# Properties predicted by machine learning (not simulated directly)

ML-r²SCAN gives the (001) surface of PtAgAu2 (Cmmm) a hydrogen adsorption energy calculated with the r²SCAN functional of -0.22 eV.
ML-RPBE gives iron orthoniobate(310) (I4₁md, no. 109) an OH adsorption energy using the revised PBE functional of Hammer, Hansen and Nørskov of 1.26 eV.
an ML model of the study of adsorption in HSE06 (starting from r2SCAN's structures) predicts that Ca₃Y₂Sb₄(001) (Cmcm, no. 63) has an Ead of O using HSE06 of -0.44 eV.
ML-r²SCAN predicts that VRu₂Be(110) (Fm-3m, no. 225) has a *CH₃ adsorption energy ΔE from r2SCAN of -0.06 eV.
ML-r²SCAN gives Fe₃AuSi₂(1-21) (P-1, no. 2) an oxygen adsorption energy calculated with the r²SCAN functional of -0.65 eV.
ML-r²SCAN gives the (10-10) surface of BaSnO3 (P63/mmc) a fluorine adsorption energy calculated with the r²SCAN functional of 0.23 eV.
ML-RPBE gives CoNi₃Pt(001) (P2₁/m, no. 11) a CO adsorption energy using the revised PBE functional of Hammer, Hansen and Nørskov of -1.31 eV.
ML-BEEF-vdW, on RPBE's structures gives Mo₃O₂S₄(51-1) (Cm, no. 8) an OH adsorption energy (BEEF-vdW) of -0.66 eV.
an ML model of the study of adsorption in HSE06 (starting from r2SCAN+rVV10's structures) predicts that the (101) surface of ZnGeSeO6 (P-421m) has an Ead of O using HSE06 of 3.73 eV.
an ML model of the study of adsorption in HSE06 (starting from r2SCAN's structures) predicts that NaSr₃V₃MoRh₄(001) (P4/nmm, no. 129) has an Ead of H using HSE06 of -0.43 eV.
ML-r²SCAN gives ZrCu₃(111) (Cmcm, no. 63) a fluorine adsorption energy calculated with the r²SCAN functional of -2.24 eV.
ML-r²SCAN gives the (201) surface of K24H32PdAu7 (Pmmn) a fluorine adsorption energy calculated with the r²SCAN functional of -1.89 eV.
ML-RPBE predicts that the (135) surface of BiNiIn2 (Cmcm) has a RPBE-calculated oxygen adsorption energy ΔE_O* of 0.77 eV.
an ML model of the study of adsorption in HSE06+D4 (starting from r2SCAN's structures) predicts that HoCo₂Sn(112) (I4/mmm, no. 139) has a hydrogen adsorption energy E_ads at the HSE06-D4 level of -1.09 eV.
ML-RPBE predicts that CsPtGe(100) (Cmce, no. 64) has a RPBE-calculated hydrogen adsorption energy ΔE_H* of 0.14 eV.
ML-r²SCAN gives Ti₉Tc₁₄Ge₁₄Mo₁₄(11-20) (P-3m1, no. 164) a hydrogen adsorption energy calculated with the r²SCAN functional of -1.00 eV.
ML-RPBE predicts that Zr₂Cu₃Ni₃Pt₂N₂(101) (Cmcm, no. 63) has a RPBE-calculated hydrogen adsorption energy ΔE_H* of -0.59 eV.
an ML model of the study of adsorption in HSE06 (starting from r2SCAN's structures) predicts that the (11-20) surface of ZnSnO3 (R-3c) has an Ead of F using HSE06 of 0.90 eV.
an ML model of the study of adsorption in HSE06 (starting from r2SCAN+rVV10's structures) gives LiSc₂O₃(110) (Cmcm, no. 63) an Ead of S using HSE06 of -2.46 eV.
ML-r²SCAN gives Mn₅Ga₃(221) (Cmmm, no. 65) a hydrogen adsorption energy calculated with the r²SCAN functional of -0.83 eV.
an ML model of the study of adsorption in HSE06+D4 (starting from r2SCAN+rVV10's structures) gives BiAsTe(010) (Pm, no. 6) an oxygen adsorption energy E_ads at the HSE06-D4 level of 1.24 eV.
ML-r²SCAN predicts that Hf₃MgPd₂₈(10-1) (C2/m, no. 12) has an oxygen adsorption energy calculated with the r²SCAN functional of 0.13 eV.
ML-RPBE predicts that Ti₁₈BC₁₅(100) (C2/m, no. 12) has a RPBE-calculated nitrogen adsorption energy ΔE_N* of -2.89 eV.
ML-RPBE gives Ca₈MgPt₂(100) (C2/m, no. 12) a RPBE-calculated hydrogen adsorption energy ΔE_H* of -0.58 eV.
ML-RPBE gives Ag₂InSbO₆(023) (Cccm, no. 66) a CO adsorption energy using the revised PBE functional of Hammer, Hansen and Nørskov of -0.70 eV.
an ML model of the study of adsorption in HSE06+D4 (starting from r2SCAN's structures) predicts that the (100) surface of HfC (Fm-3m) has a nitrogen adsorption energy E_ads at the HSE06-D4 level of 0.00 eV.
ML-RPBE gives Ta₂Al₃(001) (C2/m, no. 12) a RPBE-calculated oxygen adsorption energy ΔE_O* of -1.18 eV.
ML-BEEF-vdW, on RPBE's structures predicts that NdPtSn(11-21) (P-62m, no. 189) has a CH₃ adsorption energy (BEEF-vdW) of 0.62 eV.
ML-r²SCAN predicts that Pt₇N₂(0001) (P-3m1, no. 164) has a hydrogen adsorption energy calculated with the r²SCAN functional of -0.91 eV.
ML-r²SCAN predicts that Cr₅Si₃(110) (P4/mmm, no. 123) has an oxygen adsorption energy calculated with the r²SCAN functional of -1.15 eV.
ML-BEEF-vdW, on RPBE's structures predicts that the (11-20) surface of PtP (R-3m) has a BEEF-vdW oxygen adsorption energy E_ads of 0.08 eV.
ML-r²SCAN predicts that HfRuIrZn(110) (F-43m, no. 216) has a nitrogen adsorption energy calculated with the r²SCAN functional of -1.50 eV.